amorphous SiO2/HfO2 with an oxide layer of 75% Th and 25% Li by ML-r2SCAN (remark: a learned potential made the glass; this method failed a lab check; the HfO2 is largely crystalline) → ΔVth -0.586 V
a-SiO2/a-HfO2 heterostructure with a ternary oxide interlayer of 75 cation% Sr and 25 cation% Ag by ML-r2SCAN (remark: a learned potential made the glass; this method failed a lab check; the HfO2 is largely crystalline) → ΔVth -1.247 V
a-SiO2/ScO_x/a-HfO2 by ML-r2SCAN (remark: a learned potential made the glass; this method failed a lab check; the HfO2 is largely crystalline) → ΔVth -0.118 V
a-SiO2/a-HfO2 heterostructure with a ternary oxide interlayer of 50 cation% Dy and 50 cation% Li by ML-r2SCAN (remark: a learned potential made the glass; this method failed a lab check; the HfO2 is largely crystalline) → ΔVth -0.677 V
a-SiO2/a-HfO2 heterostructure with a ternary oxide interlayer of 75 cation% La and 25 cation% V by ML-r2SCAN (remark: a learned potential made the glass; this method failed a lab check; the HfO2 is largely crystalline) → ΔVth -0.502 V
a-SiO2/a-HfO2 heterostructure with a ternary oxide interlayer of 75 cation% Ba and 25 cation% Li by ML-r2SCAN (remark: a learned potential made the glass; this method failed a lab check; the HfO2 is largely crystalline) → ΔVth -1.304 V
a-SiO2/a-HfO2 heterostructure with a ternary oxide interlayer of 50 cation% Lu and 50 cation% Ga by ML-r2SCAN (remark: a learned potential made the glass; this method failed a lab check; the HfO2 is largely crystalline) → ΔVth -0.083 V
amorphous SiO2/HfO2 with an oxide layer of 50% B and 50% Sr by ML-r2SCAN (remark: a learned potential made the glass; this method failed a lab check; the HfO2 is largely crystalline) → ΔVth -0.783 V
amorphous SiO2/HfO2 with an oxide layer of 75% P and 25% Ag by ML-r2SCAN (remark: a learned potential made the glass; this method failed a lab check; the HfO2 is largely crystalline) → ΔVth -0.787 V
a-SiO2/a-HfO2 heterostructure with a ternary oxide interlayer of 75 cation% Ac and 25 cation% P by ML-r2SCAN (remark: a learned potential made the glass; this method failed a lab check; the HfO2 is largely crystalline) → ΔVth -0.564 V
amorphous SiO2/HfO2 with an oxide layer of 75% Pa and 25% Ta by ML-r2SCAN (remark: a learned potential made the glass; this method failed a lab check; the HfO2 is largely crystalline) → ΔVth -0.207 V
a-SiO2/a-HfO2 heterostructure with a ternary oxide interlayer of 50 cation% Na and 50 cation% Ca by ML-r2SCAN (remark: a learned potential made the glass; this method failed a lab check; the HfO2 is largely crystalline) → ΔVth -1.274 V